ML estimates:

Calculations on Ti2MnFe8ReSi4 [P4/mmm] with ML-DFT-PBEsol yield a G of 141 GPa.
With ML-HSE06 + spin-orbit coupling, we obtain for the In0.25Ga0.75As0.0625P0.9375/In0.5Al0.4375Ga0.0625P heterojunction on a (001) Al0.5625Ga0.4375P substrate (remark: this method failed a lab check) a valence band lineup (In0.25Ga0.75As0.0625P0.9375 measured from In0.5Al0.4375Ga0.0625P) of 0.23 eV.
With ML-DFT-r2SCAN, we obtain for Rh6Zn5Si [Immm] a G of 91 GPa.
With ML-r2SCAN+rVV10 with HSE06 band edges, we obtain for cubic cadmium telluride (110) on orthorhombic zinc orthostannate (100) [spinel (110)] a valence band lineup (CdTe measured from Zn2SnO4) of 1.91 eV.
Calculations on Sc6Ga2C [P4/mmm] with ML-DFT-r2SCAN yield a G of 64 GPa.
With ML-DFT-r2SCAN, we obtain for N and S on each other's sites in Mg4P6N12S [I-43m] (charge: 0) a defect formation energy E_form of a closely spaced antisite pair of 4.86 eV.
Calculations on the Al0.1875Ga0.8125As0.5625P0.4375/AlGaP (Al fraction 0.625) heterojunction on a (001) GaAs substrate with ML-HSE06 + spin-orbit coupling (remark: this method failed a lab check) yield a conduction band lineup (Al0.625Ga0.375P measured from Al0.1875Ga0.8125As0.5625P0.4375) of -0.42 eV.
With ML-DFT-r2SCAN, we obtain for the neutral O vacancy in Ba2WTeO8 [P2/c] (O-rich conditions) an E_form of 1.78 eV.
Calculations on a (001) slab of CaZrN2 [I4_1/amd] (from the bulk band edges) with ML-DFT-HSE06 yield an ionisation energy of 3.85 eV.
With ML-r2SCAN+D4, we obtain for BaSr3Sn2 [Pmc2_1] an estimated band gap Eg of 0.43 eV.
With ML-DFT-r2SCAN, we obtain for MnSnSb2Pd8Pt4 [P4/mmm] a formation energy per atom of -0.41 eV per atom.
Calculations on HfSc4TiSn2O12 [Imm2] with ML-DFT-r2SCAN (remark: without LO-TO splitting) yield an ω_max(Γ) of 748 cm-1.